Predictions of a model fitted to DFT for materials that may not exist (not simulated directly).

According to ML-r2SCAN, Ba4RaSn6O11 (space group #157) has a shear elastic modulus of 21.9 GPa. At the ML-r2SCAN+U level, CaNiNpO6 (space group #5) (remark: without LO-TO splitting) shows a highest-frequency Γ mode without LO–TO splitting of 722 cm^-1. According to ML-HSE06, K2Ni3F8 (space group R-3m) has a predicted band gap of 5.98 eV. According to ML-r2SCAN, NaSrYH6 (space group P-6) has an electronic dielectric permittivity ε_el (r2SCAN meta-GGA) of 3.90.